Predictions of a model fitted to DFT for possibly hypothetical materials (not calculations):

Task: estimate the ML model of a dielectric-dependent hybrid + SOC result for a β-Al1.25Ga0.75O3/β-In0.5Ga1.5O3 heterostructure grown on β-Ga2O3(001) (remark: this method failed a lab check).
Answer: conduction band step from β-Al1.25Ga0.75O3 to β-In0.5Ga1.5O3 -1.43 eV

Q: What does an ML model of a dielectric-dependent hybrid + SOC give for a SrSnO3/NaSbO3 heterostructure grown on SrZrO3(001) (remark: this method failed a lab check)?
A: The conduction band step from SrSnO3 to NaSbO3 is -1.46 eV.

Task: estimate the ML model of a dielectric-dependent hybrid + SOC result for a BiInO3/BaZr0.75Sn0.25O3 heterostructure grown on Sr0.5Pb0.5Zr0.75Ti0.25O3(001) (remark: this method failed a lab check).
Answer: conduction band step from BiInO3 to BaZr0.75Sn0.25O3 1.17 eV

Task: estimate the ML model of a dielectric-dependent hybrid + SOC result for K0.5Ag0.5SbO3/SrSnO3 on BaZr0.75Ti0.25O3(001) (remark: this method failed a lab check).
Answer: conduction band step from K0.5Ag0.5SbO3 to SrSnO3 1.92 eV

Q: What does an ML model of a dielectric-dependent hybrid + SOC give for LaSc0.5In0.5O3/Sr0.5Pb0.5ZrO3 on KTaO3(001) (remark: this method failed a lab check)?
A: The conduction band step from LaSc0.5In0.5O3 to Sr0.5Pb0.5ZrO3 is -1.59 eV.

Q: What does an ML model of a dielectric-dependent hybrid + SOC give for a β-Al1.5In0.5O3/β-AlGaO3 heterostructure grown on β-Al1.25Ga0.75O3(010) (remark: this method failed a lab check)?
A: The conduction band step from β-Al1.5In0.5O3 to β-AlGaO3 is 0.43 eV.

Q: What does an ML model of a dielectric-dependent hybrid + SOC give for an AgTa0.75Nb0.25O3/LaScO3 heterostructure grown on KTaO3(001) (remark: this method failed a lab check)?
A: The conduction band step from AgTa0.75Nb0.25O3 to LaScO3 is 2.68 eV.

Q: What does an ML model of a dielectric-dependent hybrid + SOC give for a KNbO3/BiScO3 heterostructure grown on Ca0.5Pb0.5HfO3(001) (remark: this method failed a lab check)?
A: The conduction band step from KNbO3 to BiScO3 is 1.23 eV.

Task: estimate the ML model of a dielectric-dependent hybrid + SOC result for a β-Al1.25In0.5Ga0.25O3/β-Al1.5In0.5O3 heterostructure grown on β-Al0.25In0.25Lu1.5O3(001) (remark: this method failed a lab check).
Answer: conduction band step from β-Al1.25In0.5Ga0.25O3 to β-Al1.5In0.5O3 0.36 eV

Task: estimate the ML model of a dielectric-dependent hybrid + SOC result for a SrSnO3/LaScO3 heterostructure grown on SrHf0.5Ti0.5O3(001) (remark: this method failed a lab check).
Answer: conduction band step from SrSnO3 to LaScO3 2.52 eV

Task: estimate the ML model of a dielectric-dependent hybrid + SOC result for a BiAl0.5Sc0.5O3/LaAl0.5Sc0.5O3 heterostructure grown on BiAl0.75Sc0.25O3(001) (remark: this method failed a lab check).
Answer: conduction band step from BiAl0.5Sc0.5O3 to LaAl0.5Sc0.5O3 1.91 eV

Task: estimate the ML model of a dielectric-dependent hybrid + SOC result for a CaHfO3/CaZr0.25Ti0.75O3 heterostructure grown on La0.5Y0.5Al0.25Lu0.75O3(001) (remark: this method failed a lab check).
Answer: conduction band step from CaHfO3 to CaZr0.25Ti0.75O3 -2.38 eV

Task: estimate the ML model of a dielectric-dependent hybrid + SOC result for a β-Al0.75In0.25GaO3/β-Al0.75Ga1.25O3 heterostructure grown on β-Al0.25Ga1.75O3(010) (remark: this method failed a lab check).
Answer: conduction band step from β-Al0.75In0.25GaO3 to β-Al0.75Ga1.25O3 0.28 eV

Task: estimate the ML model of a dielectric-dependent hybrid + SOC result for a β-In0.25Ga1.75O3/β-Al1.25Ga0.75O3 heterostructure grown on β-Al0.75Ga1.25O3(−201) (remark: this method failed a lab check).
Answer: conduction band step from β-In0.25Ga1.75O3 to β-Al1.25Ga0.75O3 1.17 eV

Q: What does an ML model of a dielectric-dependent hybrid + SOC give for a KNb0.5Sb0.5O3/CaZrO3 heterostructure grown on LaIn0.25Y0.75O3(001) (remark: this method failed a lab check)?
A: The conduction band step from KNb0.5Sb0.5O3 to CaZrO3 is 1.91 eV.

Task: estimate the ML model of a dielectric-dependent hybrid + SOC result for a β-Al1.5Ga0.5O3/β-Al0.5In0.25Ga1.25O3 heterostructure grown on β-Al0.5Ga1.5O3(−201) (remark: this method failed a lab check).
Answer: conduction band step from β-Al1.5Ga0.5O3 to β-Al0.5In0.25Ga1.25O3 -0.99 eV

Task: estimate the ML model of a dielectric-dependent hybrid + SOC result for a KTa0.5Nb0.5O3/PbSn0.5Ti0.5O3 heterostructure grown on LaGa0.5Sc0.5O3(001) (remark: this method failed a lab check).
Answer: conduction band step from KTa0.5Nb0.5O3 to PbSn0.5Ti0.5O3 0.73 eV

Task: estimate the ML model of a dielectric-dependent hybrid + SOC result for Ba0.5Pb0.5TiO3/CaSnO3 on BiAl0.25Sc0.75O3(001) (remark: this method failed a lab check).
Answer: conduction band step from Ba0.5Pb0.5TiO3 to CaSnO3 0.75 eV

Task: estimate the ML model of a dielectric-dependent hybrid + SOC result for a SrZr0.25Sn0.75O3/Ba0.5Sr0.5ZrO3 heterostructure grown on BiScO3(001) (remark: this method failed a lab check).
Answer: conduction band step from SrZr0.25Sn0.75O3 to Ba0.5Sr0.5ZrO3 0.23 eV

Task: estimate the ML model of a dielectric-dependent hybrid + SOC result for β-Ga2O3/β-Al0.25In0.5Ga1.25O3 on β-Al1.25Ga0.75O3(−201) (remark: this method failed a lab check).
Answer: conduction band step from β-Ga2O3 to β-Al0.25In0.5Ga1.25O3 -0.16 eV

Task: estimate the ML model of a dielectric-dependent hybrid + SOC result for β-Al0.5Ga1.5O3/β-Al1.5In0.5O3 on β-Al0.75Ga1.25O3(−201) (remark: this method failed a lab check).
Answer: conduction band step from β-Al0.5Ga1.5O3 to β-Al1.5In0.5O3 0.58 eV

Q: What does an ML model of a dielectric-dependent hybrid + SOC give for an AgTaO3/CaHfO3 heterostructure grown on Sr0.5Ca0.5TiO3(001) (remark: this method failed a lab check)?
A: The conduction band step from AgTaO3 to CaHfO3 is 2.60 eV.

Task: estimate the ML model of a dielectric-dependent hybrid + SOC result for β-Al0.25In0.5Ga1.25O3/β-Al1.25In0.25Ga0.5O3 on β-Ga2O3(−201) (remark: this method failed a lab check).
Answer: conduction band step from β-Al0.25In0.5Ga1.25O3 to β-Al1.25In0.25Ga0.5O3 0.80 eV

Q: What does an ML model of a dielectric-dependent hybrid + SOC give for Ba0.5Pb0.5Hf0.75Ti0.25O3/LaScO3 on SrTiO3(001) (remark: this method failed a lab check)?
A: The conduction band step from Ba0.5Pb0.5Hf0.75Ti0.25O3 to LaScO3 is 2.03 eV.

Task: estimate the ML model of a dielectric-dependent hybrid + SOC result for a Ba0.5Sr0.5HfO3/LaLuO3 heterostructure grown on KTa0.5Nb0.5O3(001) (remark: this method failed a lab check).
Answer: conduction band step from Ba0.5Sr0.5HfO3 to LaLuO3 1.49 eV

Q: What does an ML model of a dielectric-dependent hybrid + SOC give for a β-Al1.25In0.5Ga0.25O3/β-Al0.25In0.5Ga1.25O3 heterostructure grown on β-Ga2O3(010) (remark: this method failed a lab check)?
A: The conduction band step from β-Al1.25In0.5Ga0.25O3 to β-Al0.25In0.5Ga1.25O3 is -0.71 eV.

Task: estimate the ML model of a dielectric-dependent hybrid + SOC result for a Ba0.5Sr0.5HfO3/Ba0.5Sr0.5TiO3 heterostructure grown on CaZr0.5Ge0.5O3(001) (remark: this method failed a lab check).
Answer: conduction band step from Ba0.5Sr0.5HfO3 to Ba0.5Sr0.5TiO3 -1.85 eV

Q: What does an ML model of a dielectric-dependent hybrid + SOC give for a LaInO3/SrHfO3 heterostructure grown on BaSnO3(001) (remark: this method failed a lab check)?
A: The conduction band step from LaInO3 to SrHfO3 is 1.00 eV.

Q: What does an ML model of a dielectric-dependent hybrid + SOC give for a Ba0.5Ca0.5HfO3/PbSnO3 heterostructure grown on Sr0.5Pb0.5SnO3(001) (remark: this method failed a lab check)?
A: The conduction band step from Ba0.5Ca0.5HfO3 to PbSnO3 is -2.05 eV.

Q: What does an ML model of a dielectric-dependent hybrid + SOC give for Sr0.5Pb0.5ZrO3/La0.5Bi0.5GaO3 on SrTiO3(001) (remark: this method failed a lab check)?
A: The conduction band step from Sr0.5Pb0.5ZrO3 to La0.5Bi0.5GaO3 is -0.24 eV.

Q: What does an ML model of a dielectric-dependent hybrid + SOC give for β-Ga2O3/β-AlIn0.25Ga0.75O3 on β-Al0.75Ga1.25O3(010) (remark: this method failed a lab check)?
A: The conduction band step from β-Ga2O3 to β-AlIn0.25Ga0.75O3 is 0.61 eV.

Q: What does an ML model of a dielectric-dependent hybrid + SOC give for a β-In0.25Ga1.75O3/β-Al1.25In0.5Ga0.25O3 heterostructure grown on β-Al0.75Ga1.25O3(001) (remark: this method failed a lab check)?
A: The conduction band step from β-In0.25Ga1.75O3 to β-Al1.25In0.5Ga0.25O3 is 0.59 eV.